Machine-learning estimates, not calculations

Compound & Space group & Case & Method & Complex binding energy for Al$_{Si}^{-1}$ + F$_{i}^{+1}$ -> (Al$_{Si}$-F$_{i}$)$^{0}$ (> 0 is attractive) [eV] \\
\hline
4H-SiC & P63mc & Al on Si's site next to interstitial F & ML-estimated HSE06 & 1.04 \\